Estimates, from a fitted model

# ML-estimated E_g [electron-volts]; ML-estimated total thermal conductivity [W/(m K)]; ML-estimated electronic permittivity
Cd2P3I0.92Au0.08 | 1.76, 1.53, 8.9
BiOBr0.91I0.09 | 2.32, 0.88, 6.5
Ag0.6Na1.4SnSe3 | 1.77, 0.50, 6.4
As3PS2O11 | 4.90, 2.04, 3.23
FeRb5O4 | 2.08, 1.35, 3.16
Pnma NdBiW2O9 | 3.29, 1.33, 4.88
Zn0.89Ca0.11O | 3.35, 7.3, 3.60
Ca5P4O15 (P-3m1, trigonal) | 7.62, 2.39, 2.83
Bi1.86Ir0.14O3 | 2.43, 1.15, 6.1
Na3HoSi1.6Sr0.4O7 | 5.59, 1.64, 2.65
Cs0.8Rb0.2Ag5Te3 | 0.67, 0.173, 9.3
Ba0.69Ni0.31O | 1.92, 1.64, 4.21
Si0.94Hf0.06O2 | 8.00, 4.96, 2.41
AgCd2SbS4 | 2.04, 0.53, 7.0
Be3Te2Se | 2.96, 29.9, 6.5
Pb2BiTaO6 (Pm-3m, cubic) | 2.71, 1.31, 6.8
CoBaSeF | 1.32, 1.95, 5.4
Ga2GeMgSe6 | 2.50, 1.18, 6.3
CaRb2Ge3S8 | 3.07, 0.89, 4.28
In6Zn5Te14 | 1.57, 1.93, 8.4
CuSbS3 | 1.23, 1.33, 10.1
Fe0.44Ga1.56O3 | 2.83, 8.2, 4.10
K2Ga3Te6Cu | 1.06, 0.90, 7.3
Ag6PSe5Br | 1.51, 0.225, 7.0
Ca2PO7As (Cm, monoclinic) | 5.74, 2.77, 2.84
CuBiSeCl2 | 1.19, 0.82, 8.2
TiZr2Se6 (R3, rhombohedral) | 0.42, 2.64, 13.1
Eu0.4Lu0.6O4V | 3.30, 5.1, 3.90
Bi3Co2Sr2Sb3O8 | 1.01, 7.5, 8.3
Ba0.94Mg0.06Se3 (P-421m, tetragonal) | 1.65, 0.93, 6.9
ZnW0.8Se0.2O4 | 3.69, 2.36, 4.12
MnNaO5Se | 2.22, 2.35, 3.31